# ML estimates for materials that may not exist (not calculations)

| formula | symmetry | method | predicted band gap [eV] |
|---|---|---|---|
| Cr3PoI7 | R-3c | ML-HSE06 | 0.99 |